{"compound": "N2TlZr4", "space_group": "Cmcm, orthorhombic", "system": "(0 4 1) slab", "method": "ML-r2SCAN", "work function φ [eV]": 3.5}
{"compound": "Ca2LaO5Sc", "space_group": "Cmc2_1, orthorhombic", "method": "ML-r2SCAN", "static dielectric constant": 24}
{"compound": "amorphous (La2O3)0.303(HfO2)0.497(Y2O3)0.076(SiO2)0.124", "method": "ML-r2SCAN with HSE06's shift", "remark": "a learned potential made the glass; this method failed a lab check", "predicted Tauc optical gap [eV]": 5.5}
{"compound": "P63/mmc V2AlC(10-10) on Pnma BaCO3(101)", "method": "ML-r2SCAN+rVV10 with HSE06 band edges", "remark": "this method failed a lab check", "Schottky barrier Φ_n [eV]": 2.1}
{"compound": "P21/m Pt6Si5(001) on R-3m PtCoO2(01-12)", "method": "ML-r2SCAN+rVV10", "remark": "this method failed a lab check", "W_sep [J/m²]": 2.6}
{"compound": "Ni3Y/Al2O3 stack", "method": "ML-r2SCAN", "remark": "a learned potential made the glass; this method failed a lab check", "eWF [eV]": 3.7}
{"compound": "amorphous Ag37Ga6Se57 (at.%)", "method": "ML-r2SCAN with HSE06's shift", "remark": "a learned potential made the glass; this method failed a lab check", "predicted Tauc optical gap [eV]": 0.8}
{"compound": "Ti3Ga on 6H-SiC(000-1)", "method": "ML-r2SCAN with HSE06 band edges", "remark": "this method failed a lab check", "Schottky barrier Φ_n [eV]": 0.4}